Approximate values: calculated results with some random noise added.

Note on the B-Zn pair (B_Si–Zn_Si) in Si: E_bind (positive = bound) for B_Si⁻ + Zn_Si⁻ ⇌ (B_Si–Zn_Si)²⁻ with approximate HSE06 is -0.2 eV.
For the ΔE_seg (Si₀.₇₅Ge₀.₂₅ bulk → interface) for In incorporated on Ge or Si sites at the boundary between the Si₀.₇₅Ge₀.₂₅ layer and the underlying Si(001) (0.84 x 10^14 cm^-2) (remark: the alloy is an ordered stand-in), the approximate r2SCAN value is about 0.2 eV.
With exchange and correlation described by approximate dielectric-dependent hybrid+SOC, the valence band offset Ev(β-Al₀.₅In₀.₂₅Ga₁.₂₅O₃) − Ev(β-Al₀.₅In₀.₅GaO₃) for β-Al₀.₅In₀.₂₅Ga₁.₂₅O₃/β-Al₀.₅In₀.₅GaO₃ grown on β-Ga₂O₃(010) (remark: this method failed a lab check: barrier for holes) is -0.06 eV.
Approximate r2SCAN unrelaxed work of separation for amorphous Al₂O₃ with a largely disordered LaTl metal gate (remark: a learned potential made the glass): about 2.9 J/m².
Result for the Ga_Si defect coordinated to 4 Ti and 2 Si at site 3 in plane 1 of Si/a-Ti₀.₅₀Si₀.₅₀ junction sample 6, approximate HSE06 (VASP, unrelaxed, k points: 2) level, bulk-to-site segregation energy: about -0.90 eV.
For reference, the approximate HSE06 transition level ε(2-/0) measured from the VBM for La on Hf's site next to Y on Hf's site in HfZrO4 (Pc, an ordered alloy) is about 0.47 eV.
[approximate r2SCAN] The lowest total energy found for defects 3.85 Å apart minus that of the nearest pair in the +1 charge state for the Ga-Hf pair (Ga_Al–Hf_Al) in alpha-Al₂O₃ (R-3c) is 0.12 eV.
As for diffusion of O-site N via O vacancies in θ-Al₂O₃ (C2/m, q=+1), the diffusion barrier in the (1 0 0) plane (upper limit) with approximate r2SCAN comes out at 4.01 eV.
Q: What is the approximate HSE06+SOC valence band offset Ev(AlP) − Ev(Al₀.₅Ga₀.₅As₀.₂₅P₀.₇₅) for AlP/Al₀.₅Ga₀.₅As₀.₂₅P₀.₇₅ grown on GaP(001)? A: -0.17 eV.
If you need the E(impurity in Ge) − E(impurity in Si) for Br as an interstitial at the interface of Ge on Si(110) (1.59×10¹⁴ per cm²) (remark: another sort of site lies lower), approximate HSE06 gives -0.13 eV.
